Mg₅OSe₄ (space group No. 79) | ML-r2SCAN+rVV10 and r2SCAN | highest longitudinal piezoelectric charge constant d 5.6 pC/N
NaSn2N3 (space group Cmc21) | ML-r²SCAN | highest longitudinal piezoelectric charge constant d 8.5 pC/N
Zn₂HgS₃ (space group No. 43) | ML-r²SCAN | highest longitudinal piezoelectric charge constant d 4.7 pC/N
Cd₅CaBaSb₄As₂ (space group No. 36) | ML-r2SCAN+rVV10 and r2SCAN | highest longitudinal piezoelectric charge constant d 3.7 pC/N
Ti₂Yb₂O₇ (space group No. 4) | ML-r²SCAN | highest longitudinal piezoelectric charge constant d 6.2 pC/N
AlSrF₅ (space group No. 4) | ML-r²SCAN | highest longitudinal piezoelectric charge constant d 12.1 pC/N
ScTeCl (space group P63mc) | ML-r2SCAN+rVV10 and r2SCAN | highest longitudinal piezoelectric charge constant d 5.8 pC/N
Sb₂Se₂S (space group No. 160) | ML-r2SCAN+rVV10 and r2SCAN | highest longitudinal piezoelectric charge constant d 35.0 pC/N
NbHfNiO₆ (space group No. 102) | ML-r2SCAN+U and HSE06 | highest longitudinal piezoelectric charge constant d 1.7 pC/N
WLa₃O₇ (space group No. 19) | ML-r2SCAN+U and HSE06 | highest longitudinal piezoelectric charge constant d 0.9 pC/N
Fe₃Al₂Ac₃Na₃H₂₄ (space group No. 36) | ML-r²SCAN | highest longitudinal piezoelectric charge constant d 6.1 pC/N
Fe₄Ca₃O₉ (space group No. 35) | ML-r²SCAN | highest longitudinal piezoelectric charge constant d 3.8 pC/N